Estimates from a network trained on simulations for materials that may not exist (not calculations).

We ran ML-DFT-r2SCAN on ZnCuPtZr [F-43m] and found that its formation energy from the elements is -0.58 eV per atom. When a film of P3_121 GeO2 (10-11) on I-42d ZnGeAs2 (110) is calculated with ML-r2SCAN+rVV10 (remark: this method failed a lab check), the work of separation is 1.17 J/m2. We ran ML-DFT-r2SCAN on Ge3ZnN [Pm-3m] and found that its formation energy from the elements is 0.24 eV per atom. When Rh2NiSbO6 [P-31m] is calculated with ML-r2SCAN+U+rVV10, the formation energy from the elements is -1.13 eV per atom.